Surrogate-model predictions

Within ML-r2SCAN, H hopping via vacancies in SiC in F-43m (3C, on C's site, paired with a vacancy of C, charge -1) is found to have a migration barrier of 3.15 eV.